Estimates, from a fitted model

Columns: ML-estimated static dielectric constant; ML-estimated formation enthalpy per atom [eV/atom]
BaCa4Ta4O15 36.0 -3.31
Sr9Sn3Ge3Ir4O29 14.1 -2.26
tetragonal Ba2CdSi2O7 [P-421m, #113] 9.4 -3.03
AgO2 12.2 0.08
Ca2GaNbLa0.036O1.5135Te4.5405 19.1 -1.43
Ba2InTaGa0.0288Cr0.0072O6.054 24.9 -3.02
Gd2AgO4 16.7 -2.79
Ba1.94Ca0.06YNbCe0.016O6.032 43.5 -3.43